{"formula": "Mn2Fe3W(AsO4)6", "sg": "R3", "case": "neutral O vacancy, O-rich", "xc": "ML-r2SCAN+U", "formation energy E_f [eV]": 1.80}
{"formula": "Y₂In₃Ni₄Sn₃", "sg": "P6/mmm", "case": "neutral Ni monovacancy, Ni-rich chemical potentials", "xc": "ML-DFT-r2SCAN", "formation energy E_f [eV]": 0.46}
{"formula": "Ti₉CoSi₉", "sg": "P6₂22", "case": "neutral Si monovacancy, Si-rich chemical potentials", "xc": "ML-DFT-r2SCAN", "formation energy E_f [eV]": 2.17}
{"formula": "Th₃NbSi₅", "sg": "R32", "case": "neutral Nb monovacancy, Nb-rich chemical potentials", "xc": "ML-DFT-r2SCAN", "formation energy E_f [eV]": 2.62}
{"formula": "SrRuSb", "sg": "P4/nmm", "case": "neutral Sr vacancy, Sr-rich", "xc": "ML-DFT-r2SCAN", "formation energy E_f [eV]": 2.37}
{"formula": "NaAcS₂", "sg": "I4₁/amd", "case": "neutral Ac monovacancy, Ac-rich chemical potentials", "xc": "ML-r2SCAN+rVV10", "formation energy E_f [eV]": 9.58}
{"formula": "Mn₂Mo₃O₈", "sg": "C2/m", "case": "neutral O monovacancy, O-rich chemical potentials", "xc": "ML-r2SCAN+U", "formation energy E_f [eV]": 4.68}
{"formula": "TlTaOBr₄", "sg": "C2", "case": "neutral O monovacancy, O-rich chemical potentials", "xc": "ML-r2SCAN+rVV10", "formation energy E_f [eV]": 5.75}
{"formula": "Ni4TiGeO8", "sg": "Cm", "case": "neutral Ti vacancy, Ti-rich", "xc": "ML-r2SCAN+U", "formation energy E_f [eV]": 12.71}
{"formula": "Co2SiO4", "sg": "Fd-3m", "case": "neutral O vacancy, O-rich", "xc": "ML-DFT-r2SCAN", "formation energy E_f [eV]": 5.47}
{"formula": "Ti₂IrSe₆", "sg": "R3̄", "case": "neutral Se monovacancy, Se-rich chemical potentials", "xc": "ML-r2SCAN+rVV10", "formation energy E_f [eV]": 1.49}
{"formula": "ScMgPt5Si2", "sg": "P4/mmm", "case": "neutral Si vacancy, Si-rich", "xc": "ML-DFT-r2SCAN", "formation energy E_f [eV]": 1.86}
{"formula": "Ba₂Li₁₂SnO₁₃", "sg": "Imma", "case": "neutral Ba monovacancy, Ba-rich chemical potentials", "xc": "ML-DFT-r2SCAN", "formation energy E_f [eV]": 8.63}
{"formula": "AcPt₂Zn₄", "sg": "P4₂/mnm", "case": "neutral Ac monovacancy, Ac-rich chemical potentials", "xc": "ML-DFT-r2SCAN", "formation energy E_f [eV]": 3.77}
{"formula": "Ta₂₉NbN₅₀", "sg": "Cm", "case": "neutral N monovacancy, N-rich chemical potentials", "xc": "ML-DFT-r2SCAN", "formation energy E_f [eV]": 1.18}
{"formula": "K₂Ru(SO₄)₂·6H₂O", "sg": "P2₁/c", "case": "neutral O monovacancy, O-rich chemical potentials", "xc": "ML-DFT-r2SCAN", "formation energy E_f [eV]": 2.51}
{"formula": "NdAlSb₂", "sg": "I4̄2d", "case": "neutral Al monovacancy, Al-rich chemical potentials", "xc": "ML-DFT-r2SCAN", "formation energy E_f [eV]": 1.19}
{"formula": "ZnMo₈N₄", "sg": "R3m", "case": "neutral N monovacancy, N-rich chemical potentials", "xc": "ML-DFT-r2SCAN", "formation energy E_f [eV]": 1.29}
{"formula": "Sm₂Mo₂C₃", "sg": "P2₁/c", "case": "neutral C monovacancy, C-rich chemical potentials", "xc": "ML-DFT-r2SCAN", "formation energy E_f [eV]": 1.72}
{"formula": "Gd₄SbS₂", "sg": "Cmcm", "case": "neutral S monovacancy, S-rich chemical potentials", "xc": "ML-DFT-r2SCAN", "formation energy E_f [eV]": 5.01}
{"formula": "Hf₄Zr₄Te₃C₅", "sg": "Fd3̄m", "case": "neutral Hf monovacancy, Hf-rich chemical potentials", "xc": "ML-DFT-r2SCAN", "formation energy E_f [eV]": 3.70}
{"formula": "BiSb₂Se₅", "sg": "C2/m", "case": "neutral Se monovacancy, Se-rich chemical potentials", "xc": "ML-r2SCAN+rVV10", "formation energy E_f [eV]": 1.12}
{"formula": "CsNpCl₆", "sg": "P321", "case": "neutral Np monovacancy, Np-rich chemical potentials", "xc": "ML-r2SCAN+rVV10", "formation energy E_f [eV]": 11.39}
{"formula": "Sc₈Fe₂Pt", "sg": "C2/m", "case": "neutral Pt monovacancy, Pt-rich chemical potentials", "xc": "ML-DFT-r2SCAN", "formation energy E_f [eV]": 4.13}